Values estimated by a neural network for known or invented materials (not first-principles results)

crystal  functional  remark  electron barrier [eV]
I4/mmm WSi2(110) contact on Pnma MgB4(100)  ML-r2SCAN+rVV10 with HSE06 band edges  this method failed a lab check  1.02
P-3m1 Sc2C(0001) contact on P42/nmc ZrO2(101)  ML-r2SCAN+rVV10 with HSE06 band edges  this method failed a lab check  0.69
P63/mmc Ti2AlC(0001) contact on R-3m B(10-11)  ML-r2SCAN+rVV10 with HSE06 band edges  this method failed a lab check  1.24
R-3m Bi3Se4(0001) contact on P-4m2 AlGaAs2(112) [zincblende (110)]  ML-r2SCAN+rVV10 with HSE06 band edges  this method failed a lab check  1.08
P213 RhSi(100) on R-3m SrNiF6(11-20)  ML-r2SCAN+rVV10 with HSE06 band edges  this method failed a lab check  0.51
P6/mmm YSi2(10-11) on R-3m KNdTe2(10-11)  ML-r2SCAN+rVV10 with HSE06 band edges  this method failed a lab check; 4f levels left out  0.54
P21/c Pt5Se4(001) on P-3m1 SrZn2As2(0001), fit 2  ML-r2SCAN+rVV10 with HSE06 band edges  this method failed a lab check  1.01
I4/m Nb5Te4(100) on I4/mmm Bi2O2Se(101), fit 2  ML-r2SCAN+rVV10 with HSE06 band edges  this method failed a lab check  -0.32
C2/m Ni3Sn4(20-1) contact on Pnma SnS(100)  ML-r2SCAN+rVV10 with HSE06 band edges  this method failed a lab check  0.52
Pm-3m NbIr3(110) contact on Ia-3 In2O3(110)  ML-r2SCAN+rVV10 with HSE06 band edges  this method failed a lab check  -0.28
Fm-3m Cu(100) contact on I-42d SiO2(110), fit 2  ML-r2SCAN+rVV10 with HSE06 band edges  this method failed a lab check  3.40
C2/m NbSb2(001) on R3m GeTe(11-20)  ML-r2SCAN+rVV10 with HSE06 band edges  this method failed a lab check  0.60
P21/c Co2Al9(101) on P-6m2 GaSe(0001)  ML-r2SCAN+rVV10 with HSE06 band edges  this method failed a lab check  0.42
Pm-3m ScRh3(110) contact on P-4m2 CdZnTe2(100) [zincblende (110)]  ML-r2SCAN+rVV10 with HSE06 band edges  this method failed a lab check  0.65
Pnma Ni2Si(100) contact on P-3m1 Ag2BaS2(10-11), fit 2  ML-r2SCAN+rVV10 with HSE06 band edges  this method failed a lab check  0.42
Fm-3m Au(111) contact on I4/mmm Ba2SnO4(001)  ML-r2SCAN+rVV10 with HSE06 band edges  this method failed a lab check  2.59
P42/mnm TaO2(101) on Pnma Sb2Se3(100)  ML-r2SCAN+rVV10 with HSE06 band edges  this method failed a lab check  0.13
P6/mmm LaGa2(0001) contact on P-3m1 BaMg2P2(0001)  ML-r2SCAN+rVV10 with HSE06 band edges  this method failed a lab check  0.21
Pnma ZrGe(010) contact on P-1 Mg2V2O7(001)  ML-r2SCAN+rVV10 with HSE06 band edges  this method failed a lab check  0.43
Pnnm Ti2Se(100) on R-3c Ga2O3(0001)  ML-r2SCAN+rVV10 with HSE06 band edges  this method failed a lab check  0.39
R-3m Bi4Se3(0001) contact on I-42m Cu2ZnGeS4(001)  ML-r2SCAN+rVV10 with HSE06 band edges  this method failed a lab check  0.92
P-6m2 MoP(10-10) contact on P-3m1 SnSe2(0001)  ML-r2SCAN+rVV10 with HSE06 band edges  this method failed a lab check  0.18
I4/mmm WSi2(101) contact on Pnnm RuSb2(110)  ML-r2SCAN+rVV10 with HSE06 band edges  this method failed a lab check  -0.16
P-6m2 LiPd(10-10) on R-3m YOF(0001), fit 2  ML-r2SCAN+rVV10 with HSE06 band edges  this method failed a lab check  2.55